Estimates, from a fitted model

# ML-estimated smallest direct gap [eV]
I3LaO12: 4.1
Rb2CuPSe4: 2.2
Sr8.007Ge2.043Bi7.949Te6S18: 1.3
Mn2Cd3GeTe3Se4: 1.6